# Estimates from a network trained on simulations for possibly hypothetical materials

[ML-r2SCAN+U] Rh2V2Ti2UO13 [#164]: formation energy from the elements = -2.50 eV atom⁻¹
[ML-r2SCAN] HfSc2Mn6Nb3Co12 [Cmmm]: bulk elastic modulus = 174 GPa
[ML-r2SCAN] Sc5BTe4 [#156]: estimated E_g = 0.00 eV
[ML-r2SCAN] BeS [#186]: isotopically pure average lattice thermal conductivity at 300 K (r2SCAN, BTE) = 141 W m⁻¹ K⁻¹
[ML-r2SCAN+U] AlAgO2 [#166] (remark: without LO-TO splitting): ω_max(Γ) = 750 cm-1
[ML-r2SCAN] Cu2NbTaRa2S8 [#5], pair of Cu_Nb and Nb_Cu antisite defects, charge: 0: swap energy ΔE_swap for two nearby atoms = 2.28 eV
[ML-r2SCAN+rVV10 with HSE06 band edges] ML SnS contacted by Mg(10-10) (remark: this method failed a lab check): electron barrier height = 0.55 eV
[ML-r2SCAN] ordered Rb1.5Li1.5As [#166]: estimated E_g = 1.20 eV
[an ML model of the study of adsorption in HSE06 (starting from r2SCAN's structures)] SnIrAs [#216], (1 1 1) slab: F adsorption energy (HSE06) = -0.23 eV
[ML-DD-RSH-CAM] Hg2InNbO6 [R-3], Ag on In's site (remark: further charges may be stable): (+1/0) level relative to the valence band maximum = 0.91 eV
[ML-r2SCAN] Ag2Cu3 [#139], pair of Ag_Cu and Cu_Ag antisite defects, charge: 0: swap energy ΔE_swap for two nearby atoms = -0.01 eV
[ML-r2SCAN+U] Co4Fe3VTa8O24 [#15]: m_h = 19.8 m0